Surrogate-model predictions

Within surrogate HSE06, the (N_{i}–Se_{O}) defect complex in cubic Sc2O3 (remark: shallow levels aren't counted) is found to have a transition level below conduction band (-1/-2) of 1.42 eV. The (V_{Si}–Ag_{Si}) defect complex in Si-I was studied in estimated HSE06 (remark: shallow levels aren't counted), where its transition level below conduction band (0/-1) equals 0.73 eV.